SrV2O6(100) on top of SnF4(001) | ML-r2SCAN+rVV10 with HSE06 band edges | valence offset (film less substrate): 1.52 eV
monoclinic InPtF6 in C2/m | ML-r2SCAN+rVV10 | mean electron effective mass: 3.7 m_e
monoclinic In5AgTe8 in C2 | ML-hybrid DFT (HSE06) | electronic permittivity: 8.8
cubic C(110) on top of Cu2ZnSnS4(001), lattice match 3 | ML-r2SCAN+rVV10 with HSE06 band edges | valence offset (film less substrate): -0.97 eV